Estimates, from a fitted model

compound | ML-estimated bandgap [electron volts]
Tb2TiZnO6: 3.48
Cu0.32Bi2Se2.6Te0.4: 0.53
BaAg0.7Na0.3PO4: 3.86
Mg0.8Zn0.2In2Te4: 1.47
Ca3Ti3BSbO12: 3.53
Ni4PtO5: 2.80
Ag2SnBeS4: 2.29
Ca0.08Cd0.92Bi2O4: 2.74